Machine-learning estimates, not calculations

m-HfO2, Fe_i-O_i complex; ML-HSE06; binding energy when E_F lies at the conduction band's bottom: -0.05 eV
3C-SiC, I in place of one Si atom next to Ni substituting for C; surrogate HSE06; fixed-charge binding energy for I_Si(+2) + Ni_C(0) → I_Si–Ni_C(+2): 2.22 eV